A fitted model's guesses for real and hypothetical materials:

Calculations on amorphous Ge₄₉S₃₅Sb₁₆ with an ML model of a learned potential yield a density of 4.3 g/cm³.
Calculations on Al migration by the vacancy mechanism in Ba2Al2Se5 (Aea2) (charge: 1, path: the easiest) with ML-HSE06 on a learned potential's paths yield a migration barrier of 0.9 eV.
With ML-PBEsol with spin–orbit coupling, we obtain for Hf₂Zr₂ScNbBi₃ (I4/mmm, No. 139) a resistivity at 300 K of 64 μΩ cm.
With ML-r2SCAN+rVV10, we obtain for the Fe(100)/WSi₂N₄ monolayer junction a unrelaxed work of separation of 0.4 J/m².
Calculations on monolayer SnS2 on ZrSiSe with ML-r2SCAN+rVV10 with HSE06 band edges (remark: this method failed a lab check) yield an electron barrier of 0.3 eV.
With ML-r2SCAN+U, with HSE06's ε∞, we obtain for Na14LuMn8F35 (P3) a static dielectric constant of 9.
With ML-r2SCAN+D3, we obtain for amorphous Se₇₃Ga₁₈Ge₉ (remark: a learned potential made the glass) a formation energy of -0.3 eV/atom.
With ML-r²SCAN, we obtain for BaCuIn2 (Cmcm) a resistivity at 300 K of 34 μΩ cm.
Calculations on a dilute Al impurity in zirconium (P6₃/mmc, No. 194) with ML-r²SCAN yield a heat of solution from its element of -0.8 eV.
Calculations on Mn₂ZnC (R3m, No. 160) with ML-r²SCAN yield a predicted band gap of 0.0 eV.
Calculations on amorphous Hf₅₂Ga₃₅B₁₃ with ML-r²SCAN (remark: a learned potential made the glass) yield a formation energy of -0.3 eV/atom.
With ML-r2SCAN+rVV10 with HSE06 band edges, we obtain for the Pt(110)/PdS₂ monolayer junction (remark: this method failed a lab check) an electron barrier of 0.8 eV.